Estimated by a model fitted to DFT

compound & method & remark & W$_{sep}$ [J/m^2] \\
\hline
P63/mcm Hf5Al3N(10-10) on Fddd BaAu2P4(001) & ML-r²SCAN+rVV10 & this method failed a lab check: work of separation & 2.84 \\
Fm-3m Co2MnSi(110) on I4/mcm Co2B(101) & ML-r²SCAN+rVV10 & - & 4.2 \\
tetragonal NbPd$_{3}$(101)/monoclinic ZnV$_{2}$O$_{6}$(201) junction & ML-r²SCAN+rVV10 & this method failed a lab check: work of separation & 3.09 \\
Fm-3m Th(100) on P-31m Ta2N(11-2-1) & ML-r²SCAN+rVV10 & - & 2.97 \\
La(001) in contact with Mg-terminated KMgF$_{3}$(001) & ML-r²SCAN+rVV10 & this method failed a lab check: a work of adhesion's change between two substrates & 0.53 \\
TiSi$_{2}$(021) (Cmcm)/cubic GaN(110) junction & ML-r²SCAN+rVV10 & this method failed a lab check: work of separation & 2.08 \\
hexagonal TiB$_{2}$(10-11)/AlB2-type YSi$_{2}$(10-10) junction & ML-r²SCAN+rVV10 & - & 2.42 \\
Pm-3m YMg(100) on P63/mmc Tb(10-10) & ML-r²SCAN+rVV10 & - & 2 \\
Pm-3m TmAu(100) on P21/m HfSe3(001) & ML-r²SCAN+rVV10 & this method failed a lab check: work of separation & 2.48 \\
Fm-3m HoTe(100) on P63/mmc NiSb(10-11) & ML-r²SCAN+rVV10 & - & 1.75 \\
CsCl-type PrHg(110)/hexagonal Co(0001) junction & ML-r²SCAN+rVV10 & - & 3.02 \\
fcc Co(110)/B2 ErMg(111) junction & ML-r²SCAN+rVV10 & - & 3.34 \\
B2 TiTc(110)/pyrite-type PdAs$_{2}$(100) junction & ML-r²SCAN+rVV10 & - & 3.38 \\
fcc Co(100)/rhombohedral RbLuSe$_{2}$(10-14) junction & ML-r²SCAN+rVV10 & this method failed a lab check: work of separation & 1.02 \\
I4/mmm TiGa3(112) on Cmc21 MoP2(010) & ML-r²SCAN+rVV10 & - & 1.88 \\
tetragonal Co$_{2}$B(211)/hexagonal Cr$_{2}$AlC(0001) junction & ML-r²SCAN+rVV10 & - & 5.51 \\